{"formula": "Ca₃Tl/Al₂O₃ gate stack", "xc": "ML-DFT (r2SCAN)", "remark": "a learned potential made the glass; this method failed a lab check", "effective work function [eV]": 3.25}
{"formula": "crystalline WZrC₂/HfO₂ gate stack", "xc": "ML-DFT (r2SCAN)", "remark": "a learned potential made the glass; this method failed a lab check", "effective work function [eV]": 4.00}
{"formula": "SnZr/HfO₂ gate stack", "xc": "ML-DFT (r2SCAN)", "remark": "a learned potential made the glass; this method failed a lab check", "effective work function [eV]": 3.67}
{"formula": "crystalline Ni₃Ti/HfSiO₄ gate stack", "xc": "ML-DFT (r2SCAN)", "remark": "a learned potential made the glass; this method failed a lab check", "effective work function [eV]": 4.36}
{"formula": "crystalline WAu on amorphous ZrO2 with 4.5 O/nm² between them", "xc": "ML-DFT (r2SCAN)", "remark": "a learned potential made the glass; this method failed a lab check", "effective work function [eV]": 4.79}
{"formula": "GaBe/SiO₂ gate stack", "xc": "ML-DFT (r2SCAN)", "remark": "a learned potential made the glass; this method failed a lab check", "effective work function [eV]": 4.08}
{"formula": "largely disordered Zr₃Ba/ZrO₂ gate stack", "xc": "ML-DFT (r2SCAN)", "remark": "a learned potential made the glass; this method failed a lab check", "effective work function [eV]": 3.49}
{"formula": "crystalline Pd on amorphous HfO2", "xc": "ML-DFT (r2SCAN)", "remark": "a learned potential made the glass; this method failed a lab check", "effective work function [eV]": 5.17}
{"formula": "Zn₃In/HfSiO₄ gate stack", "xc": "ML-DFT (r2SCAN)", "remark": "a learned potential made the glass; this method failed a lab check", "effective work function [eV]": 4.15}
{"formula": "crystalline RhHf/HfSiO₄ gate stack, with 7 interfacial O atoms per nm²", "xc": "ML-DFT (r2SCAN)", "remark": "a learned potential made the glass; this method failed a lab check", "effective work function [eV]": 4.34}
{"formula": "MoY/HfSiO₄ gate stack", "xc": "ML-DFT (r2SCAN)", "remark": "a learned potential made the glass; this method failed a lab check", "effective work function [eV]": 3.71}
{"formula": "Sn₃W/Al₂O₃ gate stack", "xc": "ML-DFT (r2SCAN)", "remark": "a learned potential made the glass; this method failed a lab check", "effective work function [eV]": 4.34}
{"formula": "largely disordered AuSb on amorphous HfO2 with 7 O/nm² between them", "xc": "ML-DFT (r2SCAN)", "remark": "a learned potential made the glass; this method failed a lab check", "effective work function [eV]": 5.40}
{"formula": "LaMn/Al₂O₃ gate stack", "xc": "ML-DFT (r2SCAN)", "remark": "a learned potential made the glass; this method failed a lab check", "effective work function [eV]": 3.36}
{"formula": "crystalline Mo₃AlN₄/ZrO₂ gate stack", "xc": "ML-DFT (r2SCAN)", "remark": "a learned potential made the glass; this method failed a lab check", "effective work function [eV]": 3.73}
{"formula": "Os₃Pt/Al₂O₃ gate stack", "xc": "ML-DFT (r2SCAN)", "remark": "a learned potential made the glass; this method failed a lab check", "effective work function [eV]": 4.88}
{"formula": "Tc3Ti on amorphous SiO2", "xc": "ML-DFT (r2SCAN)", "remark": "a learned potential made the glass; this method failed a lab check", "effective work function [eV]": 4.08}
{"formula": "Ta₃Cd/ZrO₂ gate stack", "xc": "ML-DFT (r2SCAN)", "remark": "a learned potential made the glass; this method failed a lab check", "effective work function [eV]": 3.86}
{"formula": "largely disordered BeZr/HfO₂ gate stack", "xc": "ML-DFT (r2SCAN)", "remark": "a learned potential made the glass; this method failed a lab check", "effective work function [eV]": 3.54}
{"formula": "Co₃Ca/Al₂O₃ gate stack", "xc": "ML-DFT (r2SCAN)", "remark": "a learned potential made the glass; this method failed a lab check", "effective work function [eV]": 3.34}
{"formula": "BaLa/HfSiO₄ gate stack, with 4.5 interfacial O atoms per nm²", "xc": "ML-DFT (r2SCAN)", "remark": "a learned potential made the glass; this method failed a lab check", "effective work function [eV]": 3.59}
{"formula": "AlIr/HfSiO₄ gate stack, with 2 interfacial O atoms per nm²", "xc": "ML-DFT (r2SCAN)", "remark": "a learned potential made the glass; this method failed a lab check", "effective work function [eV]": 4.76}
{"formula": "Zn3La on amorphous ZrO2", "xc": "ML-DFT (r2SCAN)", "remark": "a learned potential made the glass; this method failed a lab check", "effective work function [eV]": 3.59}
{"formula": "Fe₃Mo/HfO₂ gate stack", "xc": "ML-DFT (r2SCAN)", "remark": "a learned potential made the glass; this method failed a lab check", "effective work function [eV]": 4.09}